Estimates for ideal, clean interfaces

Pr₂O₂Te(101) [I4/mmm]/Rb₂O(111) [Fm-3m] junction / ML-estimated r2SCAN+rVV10 / work of separation 0.9 J/m²
Na(111) [Im-3m]/Ni₂In₃(10-10) [P-3m1] junction / ML-estimated r2SCAN+rVV10 / work of separation 1.4 J/m²
V₂B₃(010) [Cmcm]/NiSi₂(110) [Fm-3m] junction / ML-estimated r2SCAN+rVV10 / work of separation 3.9 J/m²
LaZn(110) [Pm-3m]/Nb₃B₄(001) [Immm] junction / ML-estimated r2SCAN+rVV10 / work of separation 3.2 J/m²
Cr₂O₃(0001) [R-3c]/CaCd₂P₂(0001) [P-3m1] junction / ML-estimated r2SCAN+rVV10 / work of separation 1.3 J/m²
V₂AlC(0001) [P6₃/mmc]/TiAl₃(112) [I4/mmm] junction / ML-estimated r2SCAN+rVV10 / work of separation 4.4 J/m²
P6/mmm TiB2(10-11) on Fm-3m Pt(110) / ML-estimated r2SCAN+rVV10 / work of separation 4.7 J/m²
TaNi₂(112) [I4/mmm]/HfSiO₄(110) [I4₁/amd] junction / ML-estimated r2SCAN+rVV10 (remark: this method failed a lab check: work of separation) / work of separation 1.3 J/m²
Sr₂GeSe₄(100) [Ama2]/GdGaO₃(001) [Pnma] junction / ML-estimated r2SCAN+rVV10 / work of separation 0.9 J/m²
Cu(111) [Fm-3m]/Ba₂ZnN₂(110) [I4/mmm] junction / ML-estimated r2SCAN+rVV10 (remark: this method failed a lab check: work of separation) / work of separation 1.3 J/m²
LuMg(110) [Pm-3m]/YAg(110) [Pm-3m] junction / ML-estimated r2SCAN+rVV10 / work of separation 2.5 J/m²
YCu₅(0001) [P6/mmm]/NiSi(001) [Pnma] junction / ML-estimated r2SCAN+rVV10 / work of separation 3.2 J/m²
HfSi(210) [Pnma]/PtCoO₂(0001) [R-3m] junction / ML-estimated r2SCAN+rVV10 / work of separation 5.8 J/m²
AlP(100) [F-43m]/Bi₂SiO₅(110) [Cmc2₁] junction / ML-estimated r2SCAN+rVV10 / work of separation 2.1 J/m²
NbSe₃(10-1) [P2₁/m]/Ni₅Ge₃(110) [C2] junction / ML-estimated r2SCAN+rVV10 / work of separation 1 J/m²
Sb₂Te₂Se(0001) [R-3m]/Cr₂O₃(0001) [R-3c] junction / ML-estimated r2SCAN+rVV10 / work of separation 0.5 J/m²